According to ML-r²SCAN, BeH₆C₂N₄ (P-3, #147) has a predicted dE_g/d ln V of 0.38 eV.
According to ML-r²SCAN+U, VTi2(PO4)3 (R-3c) has a predicted dE_g/d ln V of 0.49 eV.
According to ML-r²SCAN+rVV10, ordered SrS₀.₂₅Se₀.₇₅ (I4/mmm, #139) has a predicted dE_g/d ln V of 2.12 eV.
According to ML-r²SCAN+U, GdCrF₆ (R-3, #148) has a predicted dE_g/d ln V of -0.60 eV.
According to ML-r²SCAN, Sr₂CdN₂ (I4/mmm, #139) has a predicted dE_g/d ln V of 0.90 eV.
At the ML-r²SCAN level, ordered K₀.₂₅Li₁.₇₅Re₂SeO₇ (I4₁cd, #110) shows a predicted dE_g/d ln V of 0.42 eV.
According to ML-r²SCAN+U, NiYO3 (P-1) has a predicted dE_g/d ln V of 0.90 eV.
According to ML-r²SCAN, CuCdAlS₃ (C222₁, #20) has a predicted dE_g/d ln V of -4.54 eV.
According to ML-r²SCAN, CuPd₂F₆ (P4₂/mnm, #136) has a predicted dE_g/d ln V of 0.66 eV.
At the ML-r²SCAN level, Yb₃Y₁₃O₂₄ (P1, #1) shows a predicted dE_g/d ln V of -0.47 eV.
At the ML-r²SCAN+U level, Hf₂MnSnW₅O₂₂ (R-3m, #166) shows a predicted dE_g/d ln V of 4.92 eV.
At the ML-r²SCAN+rVV10 level, PaTaO4F2 (P21) shows a predicted dE_g/d ln V of -1.70 eV.